Calculated results with some random noise added

## monoclinic HfO2, scandium substituting for hafnium paired with interstitial lithium
approximate HSE06 results
remark: some electrons of Sc_Hf–Li_i(-1) may be the host's own; at or just beyond a band edge in HSE06
-1/-2 level below the conduction band minimum: 0.07 eV

## wurtzite GaN, nearest-neighbor pair of phosphorus in place of one nitrogen atom and carbon substituting for gallium
approximate HSE06 results
remark: C_Ga–P_N(+5) may not be converged; C_Ga–P_N can rearrange into a lower defect
stabilization energy of the pair in C_Ga(+2) + P_N(+1) + 2 h⁺ → C_Ga–P_N(+5): 2.69 eV

## monoclinic ZrO2, nearest-neighbor pair of Ti substituting for Zr and a Si_Zr substitution
approximate HSE06 results
remark: the host may rearrange around Si_Zr–Ti_Zr(+2)
location of ε(+2/+1) above the valence band edge: 0.25 eV

## diamond (C), single Sn atom replacing C next to one Ge atom in place of a host C atom
approximate HSE06 results
remark: Ge_C–Sn_C(+2) may not be converged; Ge_C–Sn_C(+1) may not be converged
transition level above valence band (+2/+1): 0.62 eV

## bixbyite In2O3, C atom occupying an O site next to W on the In site
approximate HSE06 results
remark: a level of C_O–W_In may be missing
neutral-state association energy: 2.7 eV

## rutile GeO2 (P42/mnm), first-neighbour pair formed by the Ga-on-Ge substitution and F on the O sublattice
approximate HSE06 results
binding energy (positive if they attract) (between neutral defects): 4.71 eV

## alpha-Al2O3 (R-3c), substitutional Ge on the Al sublattice paired with Zr at an Al site
approximate HSE06 results
fixed-charge binding energy (q = -2): 0.82 eV

## beta-Si3N4 (P63/m), Si on N's site next to interstitial O
approximate HSE06 results
remark: Si_N–O_i(+1) can rearrange into a lower defect; the host may rearrange around Si_N–O_i(+1); Si_N–O_i can rearrange into a lower defect
thermodynamic charge transition level (+1/-1) from the valence band: 2.8 eV

## α-quartz SiO2 (P3221), Sn at a Si site beside N in place of one O atom
approximate HSE06 results
energy gain upon N_O(-1) + Sn_Si(0) → N_O–Sn_Si(-1): 0 eV

## 4H-SiC (P63mc), Be substituting for Si next to Mg on the Si site
approximate HSE06 results
location of ε(-1/-2) above the valence band edge: 1.11 eV

## Hf0.5Zr0.5O2 in hafnia's polar orthorhombic form, with Hf and Zr in alternate (001) planes, substitutional aluminum on the zirconium sublattice
approximate HSE06 results
E(0/-1) − E_VBM: 0.72 eV

## c-BAs, As vacancy paired with a H_i interstitial
approximate HSE06 results
remark: v_As–H_i can rearrange into a lower defect; v_As(+1) can rearrange into a lower defect
complex binding energy for total charge +1: 3.32 eV

## zinc-blende SiGe, phosphorus atom occupying a germanium site paired with a vacancy on the silicon site, an ordered alloy
approximate HSE06 results
pair binding energy (P_Ge(+1) + v_Si(-3) → P_Ge–v_Si(-2)): 1.76 eV

## diamond cubic Si (Fd-3m), Zn replacing a Si atom beside a Sn atom occupying a Si site
approximate HSE06 results
0/-1 level, VBM-referenced: 0.69 eV

## Ga2O3, +1 state of diffusing Ni interstitials, β-phase, unpaired electrons: 1
approximate HSE06 results
long-range migration barrier (along [0 1 0]): 0.47 eV

## rhombohedral perovskite LaAlO3, strontium on the lanthanum site paired with a vacant lanthanum site
approximate HSE06 results
binding energy (positive if they attract) (Sr_La(-1) + v_La(-2) → Sr_La–v_La(-3)): -0.46 eV

## crystalline InGaZnO4, with Ga and Zn ordered in rows, Mg replacing a Zn atom next to N substituting for O
approximate HSE06 results
binding energy associated with Mg_Zn(0) + N_O(0) → Mg_Zn–N_O(0): -0.08 eV

## cubic Sc2O3, Al-on-Sc substitution adjacent to a single H interstitial
approximate HSE06 results
remark: Al_Sc–H_i(-1) is lower with its parts further apart
complex binding energy, Al_Sc(0) + H_i(-1) → Al_Sc–H_i(-1): -0.48 eV

## hafnon, HfSiO4, F at an O site beside Al substituting for Si
approximate HSE06 results
+1/0 level relative to the VBM: 0.52 eV

## ZB GaAs, Zn_Ga-Zn_Ga pair
approximate HSE06 results
energy released by the reaction Zn_Ga(-1) + Zn_Ga(-1) + h⁺ → Zn_Ga–Zn_Ga(-1): 0.11 eV

## CaF2 (Fm-3m), first-neighbour pair formed by an extra H atom between lattice sites and one O atom in place of a host F atom
approximate HSE06 results
binding energy (positive if they attract) (O_F(-1) + H_i(+1) → O_F–H_i(0)): 2.86 eV

## rutile SnO2, In_Sn substitution beside a fluorine atom occupying an oxygen site
approximate HSE06 results
pair binding energy (F_O(+1) + In_Sn(-1) → F_O–In_Sn(0)): 0.75 eV

## La2O3 (P-3m1), interstitial S diffusion, hexagonal, charge +2
approximate r2SCAN results
long-range migration barrier (within the (0 0 1) plane): 1.16 eV

## SnO (P4/nmm), interstitial La in charge state +3, tetragonal
approximate HSE06 results
remark: In r2SCAN a form with the displaced host atom further from the guest, or the host further rearranged, lies up to 0.3 eV below the lowest compact form
rate-limiting migration barrier (within the (0 0 1) plane): 1.4 eV